Approximate values from a learned model for real and hypothetical materials (not calculations).

Ag11P4 (space group C2/m) by ML-HSE → estimated band gap 0.0 eV